Surrogate-model predictions

tetragonal MnPt (001)/tetragonal Cr5B3 (001) interface
functional: estimated r2SCAN+rVV10
W_sep: 5.86 J/m2

I4/mmm Pt2Si(101) on P4/nmm BiOI(001)
functional: estimated r2SCAN+rVV10
remark: this method failed a lab check: work of separation
W_sep: 0.56 J/m2

I41/amd ZrSiO4(110) on P3121 Te(10-10)
functional: estimated r2SCAN+rVV10
W_sep: 0.26 J/m2

I4/mmm WSi2(101) on P6/mmm YCo5(11-21)
functional: estimated r2SCAN+rVV10
W_sep: 4.08 J/m2

P6/mmm SrPd5(0001) on P4/mcc NbTe4(111)
functional: estimated r2SCAN+rVV10
W_sep: 2.26 J/m2

tetragonal ZnGa2S4 (100)/monoclinic ZrS3 (001) interface
functional: estimated r2SCAN+rVV10
W_sep: 0.16 J/m2

P-62m CaAgAs(0001) on P-3m1 La2O2S(0001)
functional: estimated r2SCAN+rVV10
W_sep: 0.72 J/m2

tetragonal MoO2 (100)/tetragonal TiAl3 (112) interface
functional: estimated r2SCAN+rVV10
W_sep: 2.65 J/m2

orthorhombic Cu2SnTe3 (010)/hexagonal Ta4AlC3 (0001) interface
functional: estimated r2SCAN+rVV10
W_sep: 2.29 J/m2

rhombohedral Bi4Se3 (0001)/cubic AcH2 (111) interface
functional: estimated r2SCAN+rVV10
W_sep: 1.88 J/m2

cubic LuNiSb (110)/orthorhombic GeS (100) interface
functional: estimated r2SCAN+rVV10
W_sep: 1.15 J/m2

cubic K (111)/W (100) [Im-3m] interface
functional: estimated r2SCAN+rVV10
W_sep: 0.98 J/m2

cubic Co2MnAl (110)/orthorhombic Ca3GeO (121) interface
functional: estimated r2SCAN+rVV10
remark: this method failed a lab check: work of separation
W_sep: 1.57 J/m2

hexagonal MnSb (10-10)/hexagonal NbGe2 (0001) interface
functional: estimated r2SCAN+rVV10
W_sep: 1.91 J/m2

orthorhombic LaRh (010)/monoclinic Ni3Sn4 (100) interface
functional: estimated r2SCAN+rVV10
W_sep: 2.16 J/m2

monoclinic LuNbO4 (010)/orthorhombic Ag2BaSnSe4 (001) interface
functional: estimated r2SCAN+rVV10
W_sep: 0.54 J/m2

cubic PtIn2 (111)/rhombohedral KTbS2 (0001) interface
functional: estimated r2SCAN+rVV10
remark: this method failed a lab check: work of separation
W_sep: 0.37 J/m2

hexagonal NbGe2 (10-10)/tetragonal SnO2 (110) interface
functional: estimated r2SCAN+rVV10
remark: this method failed a lab check: work of separation
W_sep: 2.04 J/m2

I-42d CuInTe2(001) on Fm-3m BaO(100)
functional: estimated r2SCAN+rVV10
W_sep: 0.45 J/m2

Fm-3m Co2MnGa(100) on F-43m AlSb(100)
functional: estimated r2SCAN+rVV10
remark: this method failed a lab check: work of separation
W_sep: 2.78 J/m2

rhombohedral RbTmO2 (10-14)/cubic C (110) interface
functional: estimated r2SCAN+rVV10
W_sep: 1.14 J/m2

cubic LaRu2 (111)/trigonal SrZn2As2 (0001) interface
functional: estimated r2SCAN+rVV10
remark: this method failed a lab check: work of separation
W_sep: 1.83 J/m2

hexagonal Zn (0001)/orthorhombic Ca3AsN (100) interface
functional: estimated r2SCAN+rVV10
remark: this method failed a lab check: work of separation
W_sep: 1.29 J/m2

I4mm BaSrTi2O6(110) [perovskite (100)] on Fm-3m RbF(100)
functional: estimated r2SCAN+rVV10
W_sep: 1.7 J/m2

tetragonal Nb5Te4 (110)/rhombohedral PdCoO2 (0001) interface
functional: estimated r2SCAN+rVV10
W_sep: 2.86 J/m2

Pm-3m TmTl(111) on Fm-3m Ar(110)
functional: estimated r2SCAN+rVV10
remark: this method failed a lab check: work of separation
W_sep: 0.23 J/m2

cubic Cu (100)/tetragonal HgCdTe2 (001) [zincblende (100)] interface
functional: estimated r2SCAN+rVV10
remark: this method failed a lab check: work of separation
W_sep: 1.18 J/m2

Ir (001)/C54-structured TiSi2 (001) interface
functional: estimated r2SCAN+rVV10
remark: this method has passed no lab check, and failed one on pairs that react
W_sep: 5.56 J/m2

Pm-3m PrMg(111) on R-3c AlF3(0001)
functional: estimated r2SCAN+rVV10
remark: this method failed a lab check: work of separation
W_sep: 1.65 J/m2

Sc (0001)/Ca-terminated CaZrO3 (010) interface
functional: estimated r2SCAN+rVV10
remark: this method failed a lab check: a work of adhesion's change between two substrates
W_sep: 1.62 J/m2

orthorhombic TiSi (001)/cubic TbZn (110) interface
functional: estimated r2SCAN+rVV10
W_sep: 2.53 J/m2

Fm-3m ErSb(100) on F-43m AlAs(110)
functional: estimated r2SCAN+rVV10
remark: this method failed a lab check: work of separation
W_sep: 0.69 J/m2